Values estimated by a neural network for possibly hypothetical materials.

We ran ML-r²SCAN + spin-orbit coupling on Pt8H12CdN6O4S2 in P21/c and found that its CB spin-splitting coefficient α is 0.0000 eV Å.